Surrogate-model predictions

| Crystal | Functional | Remark | Result |
|---|---|---|---|
| ScSi (111)/CdCN2 (01-12) | estimated r²SCAN+rVV10 | this method failed a lab check: work of separation | interface separation energy 1.32 J/m² |
| BaCO3 (100)/Si3Ge (210) [diamond structure (310)] | estimated r²SCAN+rVV10 | - | interface separation energy 0.84 J/m² |
| TiSi2 (111) (Fddd)/Ni (100) | estimated r²SCAN+rVV10 | - | interface separation energy 4.49 J/m² |
| MnPd (110)/Cu3Al (021) | estimated r²SCAN+rVV10 | - | interface separation energy 3.02 J/m² |
| Al (111) bonded to Ca-terminated CaZrO3 (010) | estimated r²SCAN+rVV10 | this method failed a lab check: a work of adhesion's change between two substrates | work of interfacial separation per unit area 1.22 J/m² |
| MnF2 (101)/Mg2PN3 (100) | estimated r²SCAN+rVV10 | - | interface separation energy 1.75 J/m² |
| P6222 NbGe2(0001) on Pm-3m YbHg(100) | estimated r²SCAN+rVV10 | - | interface separation energy 2.43 J/m² |
| Ni3N (0001)/FePt (101) | estimated r²SCAN+rVV10 | - | interface separation energy 4.45 J/m² |
| NdGa2 (10-11)/ScTe (10-13) | estimated r²SCAN+rVV10 | - | interface separation energy 1.86 J/m² |
| CuMnAs (100)/monoclinic Ga2O3 (100) | estimated r²SCAN+rVV10 | this method failed a lab check: work of separation | interface separation energy 0.82 J/m² |
| CuAl (10-1)/Ca3Ti2O7 (100) | estimated r²SCAN+rVV10 | this method failed a lab check: work of separation | interface separation energy 1.48 J/m² |
| Co2B (110)/In (110) | estimated r²SCAN+rVV10 | - | interface separation energy 3.14 J/m² |
| Rh2P (111)/Hf (0001) | estimated r²SCAN+rVV10 | - | interface separation energy 4.07 J/m² |
| Ni3Sn4 (20-1)/LaNbO4 (22-1) | estimated r²SCAN+rVV10 | this method failed a lab check: work of separation | interface separation energy 0.77 J/m² |
| Be(0001) on V-ended V3Si(001) (A15 structure) | estimated r²SCAN+rVV10 | this method has passed no lab check, and failed one on pairs that react | work of interfacial separation per unit area 3.16 J/m² |
| ScB2 (11-20)/IrSi (011) | estimated r²SCAN+rVV10 | - | interface separation energy 4.86 J/m² |